Q: What does ML-r2SCAN+rVV10 give for Na<sub>3</sub>Ba<sub>2</sub>Ir<sub>6</sub>B<sub>6</sub> (space group I4/mmm, tetragonal)?
A: The ΔH<sub>f</sub> is -0.43 eV/atom.

Task: estimate the ML-r2SCAN+rVV10 with HSE06 band edges result for a film of Ta (110) on sinoite-structured Si<sub>2</sub>N<sub>2</sub>O (010).
Answer: n-type Schottky barrier 3.69 eV

Task: estimate the ML-DFT-r2SCAN result for LaPdCu (021) (space group Cmcm, orthorhombic).
Answer: surface energy γ 1.00 J/m2

Task: estimate the ML-DFT-r2SCAN result for KAg<sub>3</sub>S<sub>2</sub> (space group P2, monoclinic) (remark: without LO-TO splitting).
Answer: highest phonon wavenumber at q = 0 (without LO–TO splitting) 290 1/cm

Task: estimate the ML-r2SCAN+rVV10 result for two-layer CoPS<sub>3</sub> (remark: this method failed a lab check).
Answer: reversible work of separation per unit interface area 0.294 J/m2

Q: What does ML-r2SCAN+rVV10 give for glassy Si<sub>16.5</sub>Y<sub>12.2</sub>Na<sub>7.9</sub>Zr<sub>2.8</sub>O<sub>60.7</sub> (remark: a learned potential made the glass)?
A: The per-atom formation energy is -3.25 eV/atom.

Task: estimate the ML-DFT-r2SCAN result for CuRh<sub>2</sub>As<sub>2</sub> (space group I4/mmm, tetragonal).
Answer: predicted bandgap 0.00 eV

Q: What does ML-r2SCAN+rVV10 with HSE06 band edges give for the CaO (100)/tetragonal ZrO<sub>2</sub> (101) heterojunction, lattice match 2?
A: The ΔE<sub>v</sub> (CaO relative to ZrO<sub>2</sub>) is 1.34 eV.

Q: What does ML-r2SCAN+U give for Mn<sub>3</sub>SnO<sub>8</sub> (space group P-4c2, tetragonal) (remark: without LO-TO splitting)?
A: The highest phonon wavenumber at q = 0 (without LO–TO splitting) is 776 1/cm.

Q: What does ML-DFT (LDA) give for ScPd6Si4 (space group P-6m2)?
A: The ΔH<sub>f</sub> is -0.83 eV/atom.

Q: What does an ML model of a dielectric-dependent hybrid + SOC give for the SrSnO<sub>3</sub>/KTaO<sub>3</sub> heterojunction on LaInO<sub>3</sub>(001) (remark: this method failed a lab check)?
A: The ΔE<sub>v</sub> (SrSnO<sub>3</sub> relative to KTaO<sub>3</sub>) is -0.53 eV.

Task: estimate the ML-r2SCAN with hybrid band edges result for amorphous Ti0.6Hf0.4O2 on monolayer MoS2 (remark: a learned potential made the glass; this method failed a lab check).
Answer: ΔE<sub>c</sub> (Ti<sub>0.6</sub>Hf<sub>0.4</sub>O<sub>2</sub> relative to MoS<sub>2</sub>) 0.94 eV